Calculated results with some random noise added

Within approximate HSE06, calcium substituting for gallium paired with arsenic substituting for nitrogen in wurtzite GaN [P6₃mc, hexagonal] (remark: As_N–Ca_Ga can rearrange into a lower defect) is found to have a pairing energy (As_{N}[1+] + Ca_{Ga}[1+] + h⁺ ⇌ (As_{N}–Ca_{Ga})[3+], > 0 is attractive) of 1.46 eV.
A vacancy of O next to a vacancy of O in alpha-quartz GeO2 [P3121] was studied in approximate HSE06, where its pairing energy (neutral pair from neutral constituents, > 0 is attractive) equals -0.04 eV.
Within approximate HSE06, B on Ge's site next to Ga on Ge's site in diamond-cubic Ge [Fd-3m] is found to have a pairing energy (Fermi energy at mid-gap, > 0 is attractive) of -0.04 eV.
A hydrogen interstitial defect paired with yttrium substituting for titanium in anatase (TiO₂) was studied in approximate HSE06, where its pairing energy (Y_{Ti}[1−] + Hᵢ[1+] ⇌ (Y_{Ti}–Hᵢ)[0], > 0 is attractive) equals 0.81 eV.
Ti on Hf's site next to interstitial H in monoclinic HfO2 [P21/c] was studied in approximate HSE06, where its pairing energy (Fermi energy at mid-gap, > 0 is attractive) equals 0.37 eV.
Within approximate HSE06, hafnium substituting for aluminum paired with carbon substituting for aluminum in α-Al₂O₃ [R3̄c, rhombohedral] (remark: C_Al–Hf_Al(-3) has rearranged away from the named sites; the host may rearrange around C_Al–Hf_Al(-3); the host may rearrange around C_Al(-3)) is found to have a pairing energy (C_{Al}[3−] + Hf_{Al}[0] ⇌ (C_{Al}–Hf_{Al})[3−], > 0 is attractive) of 2.7 eV.
Phosphorus substituting for silicon paired with phosphorus substituting for silicon in 4H-SiC was studied in approximate HSE06, where its pairing energy (P_{Si}[1+] + P_{Si}[1+] + e⁻ ⇌ (P_{Si}–P_{Si})[1+], > 0 is attractive) equals -0.28 eV.
Within approximate HSE06, a gallium-site vacancy paired with titanium substituting for gallium in β-Ga₂O₃ (remark: v_Ga(+2) can rearrange into a lower defect; the host may rearrange around v_Ga(+2); v_Ga can rearrange into a lower defect) is found to have a pairing energy (Fermi level at the host's own trapped hole's level, > 0 is attractive) of -1.47 eV.